Predictions of a model fitted to DFT for materials that may not exist (not calculations)

Calculations on Cu2MnTe3 [Imm2] with ML-r²SCAN+rVV10 yield an unsigned degree of spin polarisation at EF of 50.7 %.
Calculations on Mn2Ge3As5 [Immm, #71] with ML-r²SCAN yield an unsigned degree of spin polarisation at EF of 0.6 %.